formula; theory; result
MgWO4(010) on a tetragonal GeO2(100) substrate; ML-r2SCAN+rVV10 with HSE06 band edges; hole barrier from MgWO4 into GeO2 1.31 eV
P312 SrGeTeO6(0001) on P63mc ZnO(10-10); ML-r2SCAN+rVV10 with HSE06 band edges; hole barrier from SrGeTeO6 into ZnO -1.49 eV